Rough figures, taken from calculations and perturbed at random.

Here the migration barrier in all three dimensions for Na_i diffusion in TiO2 (I4_1/amd, anatase, 1+ charge state) is given by approximate r²SCAN as 0.07 eV.
Entry for B_i diffusion in SnO2 (P4_2/mnm, rutile, 3+ charge state): approximate HSE migration barrier along [0 0 1] = 1.2 eV.
When Mn migration by the vacancy mechanism in W (Im-3m, bcc, on W's site, paired with a vacancy of W) is treated with approximate r²SCAN, the migration barrier in all three dimensions is about 2.23 eV.
If approximate HSE is used for Cr_i diffusion in Si2N2O (Cmc2_1, orthorhombic, 2+ charge state, unpaired electrons: 4), the resulting migration barrier along [0 0 1] is about 0.41 eV.
In approximate r²SCAN, the E_mig within the (0 0 1) plane associated with S_i diffusion in BN (P6_3/mmc, hexagonal, 2- charge state) is 0.55 eV.
The approximate HSE result for the migration barrier along [0 1 0] of W_i diffusion in Al2O3 (C2/m, θ-phase, 2+ charge state, unpaired electrons: 2) is about 0.82 eV.
The entry for K_i diffusion in In2O3 (Ia-3, bixbyite, 1+ charge state) records the approximate HSE migration barrier in all three dimensions as about 1.90 eV.
Question: For aluminum-vacancy-assisted migration of aluminum-site lanthanum in AlAs (F-43m, zinc-blende, 3- charge state), what is the migration barrier in all three dimensions in approximate HSE? Answer: about 2.38 eV.
Evaluating the E_mig within the (0 0 1) plane for nitrogen-vacancy-assisted migration of nitrogen-site oxygen in BN (P6_3/mmc, hexagonal, 2+ charge state) (remark: The guest and the vacancy have formal charges of one sign, so they may repel, and be kept together only by the definition; At the highest saddle the closed shell isn't the lowest electronic state) with approximate r²SCAN gives 4.93 eV.
In this work, the E_mig within the (0 0 1) plane for Br_i diffusion in WSe2 (P6_3/mmc, bulk 2H, 1- charge state) (remark: r2SCAN's barrier changed by -0.36 eV from the smaller supercell to the larger, so it may not be converged in the cell's size) at the approximate r²SCAN level is about 1.03 eV.
Question: For Si migration by the interstitial mechanism in BeO (P63mc, wurtzite, charge +4) (remark: In r2SCAN another form that isn't compact lies up to 0.5 eV below the one that the barrier counts from), what is the E_mig within the (0 0 1) plane in approximate HSE? Answer: 2.16 eV.
